Surrogate-model predictions

estimated r2SCAN+rVV10 run on cubic NiAl(110) on orthorhombic PbBr₂(001) (remark: this method failed a lab check: work of separation) finished: work of separation = 0.46 J m⁻²
estimated r2SCAN+rVV10 run on trigonal PtSe₂(0001) on cubic Rb₂TeCl₆(111) (remark: this method failed a lab check: work of separation) finished: work of separation = 0.28 J m⁻²
estimated r2SCAN+rVV10 run on Ni(111) on VSi-ended V3Si(001) (A15 structure) (remark: this method has passed no lab check, and failed one on pairs that react) finished: work of separation = 4.94 J m⁻²
estimated r2SCAN+rVV10 run on bcc Li(110) on orthorhombic SrNbO₃(100) finished: work of separation = 1.12 J m⁻²
estimated r2SCAN+rVV10 run on monoclinic Al₂O₃(100) on monoclinic CaGa₄O₇(100) finished: work of separation = 1.6 J m⁻²
estimated r2SCAN+rVV10 run on orthorhombic Pd₃Te₂(110) on rhombohedral NaYS₂(0001) (remark: this method failed a lab check: work of separation) finished: work of separation = 0.6 J m⁻²
estimated r2SCAN+rVV10 run on hexagonal TaB₂(0001) on cubic LaPt₂(110) finished: work of separation = 4.19 J m⁻²
estimated r2SCAN+rVV10 run on tetragonal RbN₃(001) on γ-AgI(100) finished: work of separation = 0.64 J m⁻²
estimated r2SCAN+rVV10 run on Nb(110)/LiAlO₂(100) (γ-LiAlO2 structure) interface (remark: this method failed a lab check: a work of adhesion's change between two substrates) finished: work of separation = 1.24 J m⁻²
estimated r2SCAN+rVV10 run on P4/mmm BaNb7O9(001) on Fm-3m ScAs(100) finished: work of separation = 1.03 J m⁻²
estimated r2SCAN+rVV10 run on Co(0001)/SiC(112̄0) (4H structure) interface (remark: this method failed its lab check) finished: work of separation = 3.48 J m⁻²
estimated r2SCAN+rVV10 run on cubic ThN(100) on orthorhombic InS(100) (remark: this method failed a lab check: work of separation) finished: work of separation = 1.81 J m⁻²
estimated r2SCAN+rVV10 run on Nb(110)/C-ended WC(0001) (tungsten carbide structure) interface (remark: this method has passed no lab check, and failed one on pairs that react) finished: work of separation = 7.92 J m⁻²
estimated r2SCAN+rVV10 run on P6/mmm BaAg5(10-10) on P4/mmm NbRu(101) finished: work of separation = 2.68 J m⁻²
estimated r2SCAN+rVV10 run on P63/mmc BaNiO3(11-20) on Pn-3m Ag2O(100) finished: work of separation = 1.33 J m⁻²
estimated r2SCAN+rVV10 run on tetragonal Cu₂ZnSiTe₄(110) on trigonal MgBe₂N₂(101̄1) finished: work of separation = 0.57 J m⁻²